V(110) deposited on SiO<sub>2</sub>(100) (rutile structure) | ML-r2SCAN+rVV10 (remark: this method failed a lab check) | work of separation W<sub>sep</sub>: 1.4 J/m²
Rh(111) deposited on KMgF<sub>3</sub>(110) (cubic perovskite structure) | ML-r2SCAN+rVV10 (remark: this method failed a lab check) | work of separation W<sub>sep</sub>: 0.6 J/m²
Ir(111) deposited on MoSi<sub>2</sub>(101) (molybdenum disilicide structure) | ML-r2SCAN+rVV10 (remark: this method failed a lab check) | work of separation W<sub>sep</sub>: 4.7 J/m²
Pt(111) deposited on NiGe(011) (MnP structure) | ML-r2SCAN+rVV10 (remark: this method failed a lab check) | work of separation W<sub>sep</sub>: 3.2 J/m²
Ni(111) deposited on Al-terminated Ti<sub>2</sub>AlN(0001) (211 MAX structure) | ML-r2SCAN+rVV10 (remark: this method failed a lab check) | work of separation W<sub>sep</sub>: 4.3 J/m²
Pt(111) deposited on MoSi<sub>2</sub>(101) (molybdenum disilicide structure) | ML-r2SCAN+rVV10 (remark: this method failed a lab check) | work of separation W<sub>sep</sub>: 4.5 J/m²
Ba(110) deposited on Sr-terminated SrHfO<sub>3</sub>(101) (orthorhombic perovskite structure) | ML-r2SCAN+rVV10 (remark: this method failed a lab check) | work of separation W<sub>sep</sub>: 0.9 J/m²
Pb(111) deposited on C-terminated MoC(0001) (tungsten carbide structure) | ML-r2SCAN+rVV10 (remark: this method failed a lab check) | work of separation W<sub>sep</sub>: 2.3 J/m²
Rh(111) on WC-ended W2C(110) (ζ-Fe2N structure) | ML-r2SCAN+rVV10 (remark: this method failed a lab check) | work of separation W<sub>sep</sub>: 4.9 J/m²
Os(0001) on Ga2O3(0001) (corundum structure) | ML-r2SCAN+rVV10 (remark: this method failed a lab check) | work of separation W<sub>sep</sub>: 1.4 J/m²
Pt(111) deposited on Ta<sub>2</sub>Si(112) (CuAl2 structure) | ML-r2SCAN+rVV10 (remark: this method failed a lab check) | work of separation W<sub>sep</sub>: 5.2 J/m²
Ta(110) deposited on BeAl<sub>2</sub>O<sub>4</sub>(101) (olivine structure) | ML-r2SCAN+rVV10 (remark: this method failed a lab check) | work of separation W<sub>sep</sub>: 2.0 J/m²